At the ML-r²SCAN level, CoSn2 on c-BN(001) shows an interface energy of 4.63 J/m². According to ML-r²SCAN, the VNi₃–c-BN(110) interface has an interface energy of 3.75 J/m². At the ML-r²SCAN level, the CuGa₂–Si(111) interface, with segregated La shows an interface energy of 0.24 J/m². According to ML-r²SCAN, the PtZn–Si(110) interface, with segregated Ir has an interface energy of 0.05 J/m². According to ML-r²SCAN, the SrVO₃–ZnS(110) interface has an interface energy of 0.06 J/m². At the ML-r²SCAN level, IrSi on ZnS(001) shows an interface energy of 1.75 J/m². At the ML-r²SCAN level, the Re₃B–SiGe(110) interface shows an interface energy of 1.45 J/m². According to ML-r²SCAN, the Nb₃Os–AlGaAs₂(001) interface has an interface energy of 0.88 J/m². At the ML-r²SCAN level, the TiRu–6H-SiC(0001̄) interface shows an interface energy of 2.38 J/m². At the ML-r²SCAN level, the Nb–β-Ga₂O₃(001) interface shows an interface energy of -1.23 J/m². At the ML-r²SCAN level, the TiAl–Si(100) interface shows an interface energy of 0.36 J/m². At the ML-r²SCAN level, the Nb₃Te–GaSb(100) interface shows an interface energy of 0.61 J/m². According to ML-r²SCAN, the Zr₂Pd–InGaAs₂(001) interface has an interface energy of -0.47 J/m². At the ML-r²SCAN level, TiGe2 on Cd2SeTe(001) shows an interface energy of 0.71 J/m². According to ML-r²SCAN, the CrMo₂–Si(111) interface has an interface energy of 0.53 J/m². According to ML-r²SCAN, the Mo₂C–β-Ga₂O₃(001) interface has an interface energy of 2.19 J/m². At the ML-r²SCAN level, the ZrAs–Ge(110) interface shows an interface energy of 0.87 J/m². According to ML-r²SCAN, the PdTe–GaP(100) interface has an interface energy of 0.67 J/m². At the ML-r²SCAN level, YAs on Ga2AsSb(110) shows an interface energy of 0.74 J/m². According to ML-r²SCAN, the TiAl₃–4H-SiC(0001) interface has an interface energy of 1.61 J/m². At the ML-r²SCAN level, the WSi₂–H-terminated diamond(100) interface shows an interface energy of 2.59 J/m². According to ML-r²SCAN, ScIn3 on AlGaAs2(001) has an interface energy of 0.23 J/m². At the ML-r²SCAN level, the VIr–diamond(100) interface shows an interface energy of 4.04 J/m². According to ML-r²SCAN, the MoP–ZnO(0001̄) interface has an interface energy of 0.51 J/m². According to ML-r²SCAN, the Al–AlP(001) interface has an interface energy of 0.99 J/m². According to ML-r²SCAN, the TaRu–Cd₂SeTe(001) interface has an interface energy of 0.56 J/m². At the ML-r²SCAN level, the Pd₃B–AlGaN₂(0001̄) interface shows an interface energy of 1.75 J/m². According to ML-r²SCAN, NiSi2 on 6H-SiC(0001) has an interface energy of 1.57 J/m². According to ML-r²SCAN, the NbSi₂–CdSe(101̄0) interface has an interface energy of 1.47 J/m². At the ML-r²SCAN level, the ScPt₃–AlN(0001) interface shows an interface energy of 1.82 J/m². According to ML-r²SCAN, the VSi₂–GaAs(110) interface has an interface energy of 1.65 J/m². At the ML-r²SCAN level, ZrGe on GaN(0001) shows an interface energy of 0.85 J/m².